Formula & Space group & Theory & RMS Fermi velocity [×10⁵ m/s] \\
\hline
MnInNbTe$_{4}$ (manganese indium niobium telluride) & Cm & ML-r²SCAN & 2.65 \\
Ti$_{4}$Bi$_{2}$S (titanium bismuth sulfide) & Cmcm & ML-r²SCAN & 2.25 \\
Y$_{3}$Ga$_{3}$Pd$_{4}$Pt$_{6}$Au$_{8}$ & Imm2 & ML-r²SCAN & 5.32 \\
K$_{7}$Am$_{7}$ScTe$_{2}$Se$_{14}$ & P31m & ML-r2SCAN+rVV10 & 0.86 \\
Y4In3S8 & C2/m & ML-r²SCAN & 3.62 \\
LaCoRhGe2 & I-4m2 & ML-r²SCAN & 3.60 \\
CaPdAuP (calcium palladium gold phosphide) & P4/nmm & ML-r²SCAN & 5.77 \\
Y$_{2}$Co$_{5}$SiB$_{2}$ & P3m1 & ML-r²SCAN & 2.83 \\
Y$_{4}$OS$_{3}$ & Cmcm & ML-r²SCAN & 4.73 \\
K$_{2}$Pt$_{8}$Ge (potassium platinum germanide) & Amm2 & ML-r²SCAN & 3.73 \\
intermetallic CaPt$_{2}$Ga$_{5}$ & Immm & ML-r²SCAN & 8.4 \\
intermetallic YZrNi$_{2}$ & Pmma & ML-r²SCAN & 3.49 \\
CuTiGeS4 & Imma & ML-r²SCAN & 3.29 \\
NbPd4Cu5 & P-1 & ML-r²SCAN & 3.94 \\
Ta$_{6}$NbSnGeN & R-3 & ML-r²SCAN & 3.41 \\
intermetallic La$_{3}$Pt$_{8}$Al & R3m & ML-r²SCAN & 3.58 \\